Output of a DFT surrogate.

[ML-r2SCAN+rVV10] orthorhombic Au₃NbTe₂S₂ (Cmm2): formation energy = -0.3 eV per atom
[ML-HSE06] hexagonal PuScB₄ (P6/mmm): predicted band gap = 0.0 eV